Y3Pt8Sc19 in P63/mmc, (11-20) surface / an ML model of the study of adsorption in HSE06+D4 (starting from r2SCAN's structures) / CO adsorption energy (HSE06+D4) -3.32 eV
Bi4Sc5S in No. 87, (001) slab / an ML model of the study of adsorption in HSE06 (starting from r2SCAN's structures) / O adsorption energy (HSE06) -0.53 eV
AlBaTh in No. 38, (120) slab / ML-DFT (r2SCAN) / H2O adsorption energy (r2SCAN) -0.79 eV
Au5Fe3 in No. 65, (010) slab / ML-DFT (r2SCAN) / O adsorption energy (r2SCAN) 1.68 eV
AlIr3Mn2 in No. 65, (010) slab / an ML model of the study of adsorption in HSE06 (starting from r2SCAN's structures) / H adsorption energy (HSE06) -0.87 eV
Pd6Sc2Ge in No. 164, (10-10) slab / ML-DFT (r2SCAN) / COOH adsorption energy (r2SCAN) -1.68 eV
Rh8Mo in No. 187, (10-12) slab / an ML model of the study of adsorption in HSE06 (starting from r2SCAN's structures) / H adsorption energy (HSE06) -0.84 eV
GeIrSe in No. 4, (100) slab / ML-RPBE / RPBE-calculated hydrogen adsorption energy ΔE_H* -0.31 eV
SnY4Te3 in No. 65, (201) slab / ML-RPBE / RPBE-calculated hydrogen adsorption energy ΔE_H* 0.21 eV
YGa2Si in P4/mmm, (105) surface / ML-RPBE / RPBE-calculated nitrogen adsorption energy ΔE_N* -0.22 eV
CuW in P63/mmc, (0001) surface / ML-RPBE / RPBE-calculated hydrogen adsorption energy ΔE_H* -0.30 eV
La3Ga5O12 (lanthanum gallium garnet) in No. 230, (110) slab / an ML model of the study of adsorption in HSE06 (starting from r2SCAN's structures) / HSE06 adsorption energy of OH 0.36 eV
Ga3Co4V in No. 229, (211) slab / ML-RPBE / adsorption energy of CO calculated with the RPBE functional -1.81 eV
Fe3Ge in No. 59, (001) slab / ML-RPBE / adsorption energy of OH calculated with the RPBE functional -0.14 eV
La(H2PO2)3 (lanthanum(III) hypophosphite) in No. 2, (01-1) slab / an ML model of the study of adsorption in HSE06+D4 (starting from r2SCAN+rVV10's structures) / CO adsorption energy (HSE06+D4) -0.22 eV
PbPd in No. 194, (10-10) slab / ML-DFT (r2SCAN) / CO adsorption energy (r2SCAN) -0.91 eV